Estimated by a model fitted to DFT

film of cubic FeNi₃(111) on FeB-type TiB(001) / ML-r2SCAN+rVV10 / work of separation W_sep: 4.4 J m⁻²